| formula | symmetry | system | theory | remark | result |
|---|---|---|---|---|---|
| Y3Mn3In20Rh2 | Pmm2, No. 25 | neutral Mn vacancy defect, Mn-rich | ML-r²SCAN | - | formation energy 0.27 eV |
| Ba5Rh3 | P63/mcm, No. 193 | - | ML-r²SCAN | - | bulk modulus 25.9 GPa |
| TiN on Si(100), with Ti segregated at the interface | - | - | ML-r2SCAN with HSE06 band edges | this method failed a lab check | electron barrier 0.51 eV |
| KInSiAg3 | Cmcm, No. 63 | - | ML-r²SCAN | - | phonon-limited resistivity at 300 K 35.2 μΩ cm |
| Rb2Sr2Ti2O7 | Cmce | Sr migration by the vacancy mechanism, charge: 2, path: the easiest | ML-HSE06 on a learned potential's paths | - | migration barrier 1.81 eV |
| amorphous silicon aluminum yttrium oxynitride (Si0.66Al0.17Y0.17O1.447N0.255) | - | - | ML-r²SCAN | a learned potential made the glass | static dielectric constant 7.5 |
| Pm-3m YZn(100) on I4/mcm TiSb2(112) | - | - | ML-r2SCAN+rVV10 | this method failed a lab check | work of separation 2.58 J/m² |
| Pm2SiO4Se | P21/c, No. 14 | - | ML-r2SCANh | 4f levels left out | predicted band gap 3.69 eV |